Task: estimate the ML-r²SCAN with hybrid band edges result for the GaN/a-B<sub>0.6</sub>Nb<sub>0.4</sub>O<sub>1.9</sub> interface (remark: a learned potential made the glass; this method failed a lab check).
Answer: ΔE<sub>c</sub> (barrier for electrons) 1.36 eV

Task: estimate the ML-HSE result for F at the S position (FS) in niobium trisulfide in P-1 (remark: further charges may be stable).
Answer: (+/0) level relative to the valence band maximum 0.33 eV

Task: estimate the ML-r²SCAN and r²SCAN+rVV10 result for CdGa<sub>2</sub>SiAs<sub>4</sub> in I-42m.
Answer: total (electronic + ionic) dielectric constant 14.0

Q: What does ML-GGA-PBEsol give for Sr<sub>14</sub>Si<sub>8</sub>SbP<sub>7</sub>Pt<sub>42</sub>Au<sub>4</sub> in P1?
A: The enthalpy of formation is -0.86 eV/atom.

Q: What does ML-r²SCAN give for BaGa2O4 in Ama2?
A: The predicted electronic band gap is 3.70 eV.

Q: What does ML-r²SCAN give for a (110)-oriented surface of titanium tantalum oxide (Ti<sub>4</sub>Ta<sub>5</sub>O) in Immm?
A: The surface energy per unit area is 2.25 J/m2.

Q: What does ML-r²SCAN+rVV10 give for the MgHSO<sub>4</sub>·H<sub>2</sub>O (010) surface in Cc?
A: The ionization energy is 7.06 eV.

Q: What does ML-r²SCAN give for manganese titanium sulfide (Mn<sub>3</sub>TiS<sub>6</sub>) in R3?
A: The shear modulus is 32.7 GPa.

Q: What does an ML model of a dielectric-dependent hybrid+SOC give for the KNbO<sub>3</sub>/PbSnO<sub>3</sub> heterojunction, coherently strained to (001)-oriented LaAlO<sub>3</sub> (remark: this method failed a lab check)?
A: The valence-band offset (first layer minus the second layer) is -0.66 eV.

Task: estimate the ML-HSE06+SOC result for the Ge/GaAs<sub>0.3125</sub>P<sub>0.6875</sub> heterojunction, coherently strained to (001)-oriented In<sub>0.125</sub>Ga<sub>0.875</sub>As (remark: this method failed a lab check).
Answer: valence-band offset (first layer minus the second layer) 0.67 eV

Task: estimate the ML-r²SCAN result for Rb<sub>3</sub>Yb(BO<sub>3</sub>)<sub>2</sub> in Pnnm.
Answer: effective hole mass 4.3 mₑ

Task: estimate the ML-r²SCAN+U+rVV10 result for a (110)-oriented surface of neodymium platinum oxide (Nd<sub>3</sub>PtO<sub>6</sub>) in P2/m (remark: 4f levels left out).
Answer: ionization energy 4.08 eV